# Neural-network predictions for materials that may not exist

| Formula | Space group | Theory | Ionic dielectric constant |
|---|---|---|---|
| rhombohedral Ba3Al3Sb5 | R-3c | ML-r2SCAN and r2SCAN+rVV10 | 6.8 |